Estimated by a model fitted to DFT

## cubic RuAl(111) grown on tetragonal NbPd₃(112)
ML-r2SCAN+rVV10 results
separation work: 4.25 J/m²

## Pnnm FeAs2(010) on Pnma MoO3(100)
ML-r2SCAN+rVV10 results
separation work: 0.4 J/m²

## cubic NbO(110) grown on monoclinic HfS₃(001)
ML-r2SCAN+rVV10 results
remark: this method failed a lab check: work of separation
separation work: 1.56 J/m²

## hexagonal CoSn(0001) grown on cubic Co₂MnAl(111)
ML-r2SCAN+rVV10 results
separation work: 4.36 J/m²

## cubic Mo₃Ge(110) grown on orthorhombic BaTiO₃(010)
ML-r2SCAN+rVV10 results
remark: this method failed a lab check: work of separation
separation work: 2 J/m²

## trigonal PtSe₂(0001) grown on rhombohedral AgInO₂(011̄2)
ML-r2SCAN+rVV10 results
remark: this method failed a lab check: work of separation
separation work: 0.57 J/m²

## P63/mmc Pt2Si3(10-10) on Cmcm NiB(111)
ML-r2SCAN+rVV10 results
separation work: 2.22 J/m²

## cubic MgO(100) grown on cubic NaI(100)
ML-r2SCAN+rVV10 results
separation work: 0.26 J/m²

## P42/mnm Ti2N(111) on I-42m Cu2ZnSiTe4(103)
ML-r2SCAN+rVV10 results
remark: this method failed a lab check: work of separation
separation work: 2.34 J/m²

## hexagonal Be(0001) grown on tetragonal BaNb₄O₆(001)
ML-r2SCAN+rVV10 results
separation work: 1.37 J/m²

## cubic LaPb₃(111) grown on trigonal HfTe₂(0001)
ML-r2SCAN+rVV10 results
separation work: 0.55 J/m²

## cubic Mo(100) grown on cubic Mo₃Ga(100)
ML-r2SCAN+rVV10 results
separation work: 5.1 J/m²

## cubic MgAu(110) grown on tetragonal RuO₂(101)
ML-r2SCAN+rVV10 results
separation work: 2.18 J/m²

## hexagonal NbN(101̄0) grown on hexagonal ZrB₂(112̄0)
ML-r2SCAN+rVV10 results
separation work: 2.78 J/m²

## monoclinic SrBi₂O₄(100) grown on cubic PbS(100)
ML-r2SCAN+rVV10 results
separation work: 0.33 J/m²

## hexagonal LiPd(0001) grown on cubic Ag(110)
ML-r2SCAN+rVV10 results
separation work: 2.13 J/m²

## Fm-3m ZrN(100) on P-3m1 Sc2C(10-10)
ML-r2SCAN+rVV10 results
separation work: 2.79 J/m²

## trigonal SrZn₂P₂(0001) grown on cubic BeTe(111)A
ML-r2SCAN+rVV10 results
separation work: 0.96 J/m²

## hexagonal Y₅Si₃(101̄0) grown on hexagonal Re(101̄1)
ML-r2SCAN+rVV10 results
separation work: 4.45 J/m²

## tetragonal TiAl₃(101) grown on orthorhombic BaSiO₃(001)
ML-r2SCAN+rVV10 results
remark: this method failed a lab check: work of separation
separation work: 1.31 J/m²

## Pnma NaMgF3(101) on Pmc21 AlGaN2(100) [wurtzite (11-20)]
ML-r2SCAN+rVV10 results
separation work: 1.95 J/m²

## Na(110) on top of OsO₂(110)
ML-r2SCAN+rVV10 results
remark: this method has passed no lab check, and failed one on pairs that react
ideal work of separation (W_sep): 1.64 J/m²

## tetragonal Ta₂B(001) grown on rhombohedral Ni₃S₂(101̄1)
ML-r2SCAN+rVV10 results
separation work: 3.72 J/m²

## cubic Sr₃SnO(100) grown on tetragonal In(101)
ML-r2SCAN+rVV10 results
separation work: 1.25 J/m²